This document contains no calculations or measurements, only machine-learned estimates of what each named method would give. Some random noise has been added.

Result for a carbon–tin defect pair (C_{Si}–Sn_{Si}) in silicon-I, ML-predicted HSE06 hybrid DFT level, binding energy of the complex (neutral pair from neutral constituents, positive = bound): 0.34 eV.
Checked the ML-predicted r2SCAN+rVV10 relaxed separation work for In(101) on TaN-terminated Ta2N(11-21) with H at 0.64 monolayer coverage between them (remark: this method has passed no lab check, and failed one on pairs that react) and got 1.5 J/m².
The binding energy Eb (neutral defects, positive = bound) for As_{N}–Moᵢ in c-boron nitride, according to ML-predicted HSE06 hybrid DFT, is 0.4 eV.
The ML-predicted r2SCAN meta-GGA prediction for the relaxed separation energy per unit area of B-terminated NbB2(0001) covered first with a sheet density of 1.0e15 P atoms per cm² and then with Os(0001) (remark: not checked against measurements) is 1.08 J/m².
The E_bind for neutral defects (positive means attraction) that ML-predicted HSE06 hybrid DFT assigns to interstitial Ni next to interstitial Pd in Si2N2O (Cmc21) is about 1.6 eV.
In this work, the relaxed work of separation for the Al(111)/ε-TaN-structured TaN(11-20) stack with 8.4e14 Cl atoms per square centimetre between the layers (remark: this method has passed no lab check, and failed one on pairs that react) at the ML-predicted r2SCAN+rVV10 level is 0.5 J/m².
For TiSi(110) covered first with 3.6e14 H atoms per square centimetre and then with Au(001) (remark: this method has passed no lab check, and failed one on pairs that react), we find the ML-predicted r2SCAN+rVV10 work of separation to be about 2.37 J/m².
Method: ML-predicted r2SCAN+rVV10; property: relaxed work of separation (impurity left on the energetically preferred surface); structure: the interface between Co(0001) and TiC(110) containing 14.2 H atoms per square nanometre (remark: this method has passed no lab check, and failed one on pairs that react); value: 2.5 J/m².
Our ML-predicted r2SCAN meta-GGA estimate of the segregation energy (final minus initial energy as the dopant leaves the semiconductor interior for the best interface site) for a single F interstitial at the Si(001) face beneath a layer of amorphous HfSiO4 (remark: an idealized interface; a learned potential made the glass) is about -1.8 eV.
In this work, the segregation energy (negative when the best interface site is more stable than a site inside the semiconductor) for substitutional Al at the NiAl/Si(110) interface (remark: an idealized interface) at the ML-predicted r2SCAN meta-GGA level is about -1.5 eV.
In the case of Cu(111) bonded to SrF2(110) with 1.1e15 Mg atoms per square centimetre in between (remark: not checked against measurements), the relaxed work of separation (impurity left on the energetically preferred surface) from ML-predicted r2SCAN meta-GGA is 0.8 J/m².
This section concerns a complex of a Sr dopant on a Si site and interstitial F in zinc-blende Si<sub>0.5</sub>Ge<sub>0.5</sub> (an ordered alloy), whose binding energy of the complex for neutral pair from neutral constituents (positive means attraction) in ML-predicted HSE06 hybrid DFT is 1.8 eV.
Turning to the lithium-tantalum pair (Li<sub>Ge</sub>–Ta<sub>Ge</sub>) in diamond-cubic Ge (Fd-3m), the ML-predicted HSE06 hybrid DFT binding energy (positive if they attract) (between neutral defects) amounts to 2.3 eV.
Turning to the CuZn(110)-on-Ni2Si(210) interface carrying a sheet density of 8.9e14 F atoms per cm² (remark: this method has passed no lab check, and failed one on pairs that react), the ML-predicted r2SCAN+rVV10 work of separation amounts to 1.1 J/m².
With exchange and correlation described by ML-predicted HSE06 hybrid DFT, the complex binding energy (neutral defects, positive if bound) for Al on Ge's site next to interstitial vanadium in zinc-blende SiGe (F-43m, an ordered alloy) is 1.58 eV.
